Estimates for ideal, clean interfaces

ML-estimated r2SCAN+rVV10 run on tetragonal Sr4As2O(001)/cubic BAs(100) stack finished: ideal work of separation = 1.37 J m⁻²
ML-estimated r2SCAN+rVV10 run on orthorhombic FeAl6(001)/orthorhombic Bi2O2S(110) stack (remark: this method failed a lab check: work of separation) finished: ideal work of separation = 1.93 J m⁻²
ML-estimated r2SCAN+rVV10 run on rhombohedral YI3(0001)/tetragonal TeO2(110) stack finished: ideal work of separation = 0.19 J m⁻²
ML-estimated r2SCAN+rVV10 run on Ag(111) on IrSi(011) (MnP structure) (remark: this method has passed no lab check, and failed one on pairs that react) finished: ideal work of separation = 2.2 J m⁻²
ML-estimated r2SCAN+rVV10 run on oP10-CrB4(101)/monoclinic Pd7Se2(001) stack finished: ideal work of separation = 2.81 J m⁻²
ML-estimated r2SCAN+rVV10 run on hexagonal La(0001)/orthorhombic Cd2GeAs4(100) stack (remark: this method failed a lab check: work of separation) finished: ideal work of separation = 2.1 J m⁻²
ML-estimated r2SCAN+rVV10 run on Pm-3m FeRh(100) on P63/mmc Sr(0001) finished: ideal work of separation = 2.45 J m⁻²
ML-estimated r2SCAN+rVV10 run on orthorhombic FeSe2(101)/tetragonal LaOBr(001) stack finished: ideal work of separation = 0.58 J m⁻²